Estimated by a model fitted to DFT

4H-SiC (P63mc), Ni_i defect adjacent to a single Cl atom replacing C by estimated HSE06 → binding energy (positive if they attract) (Cl_C(+3) + Ni_i(0) → Cl_C–Ni_i(+3)) 0.24 eV
α-Al2O3, W substituting Al and migrating via a Al vacancy in charge state -3 by surrogate r2SCAN → rate-limiting migration barrier 2.84 eV
monoclinic Ga2O3, C substituting for O and a single N atom replacing O on neighbouring sites by ML-predicted HSE06 → neutral complex dissociation energy 1.56 eV
monoclinic ZrO2, As_O-La_Zr complex by ML-HSE06 → binding energy (attraction positive) for As_O(+2) + La_Zr(-1) → As_O–La_Zr(+1) 0.91 eV
silicon, P on Si's site next to Ti on Si's site by ML-estimated HSE06 → binding energy with pair and constituents neutral 0.31 eV
polar orthorhombic HfO2, Zr on Hf's site next to interstitial Co by ML-predicted HSE06 (remark: shallow levels aren't counted) → +3/+2 ionization level above the VBM 1.57 eV
wurtzite GaN, complex of a hafnium atom occupying a gallium site and a tellurium atom occupying a nitrogen site by estimated HSE06 → binding energy at E_F = mid-gap -0.57 eV
alpha-quartz SiO2 (P3221), Cu on the Si site paired with a vacancy on the O site by surrogate HSE06 → reaction energy gain for Cu_Si(-1) + v_O(0) → Cu_Si–v_O(-1) 4.54 eV